ZnBeSi2O6 in Ibam
functional: ML-r²SCAN
effective mass of electrons: 0.51 m0

Br6Cs3In2Sr in C2/m
functional: ML-r2SCAN+rVV10
effective mass of electrons: 1.23 m0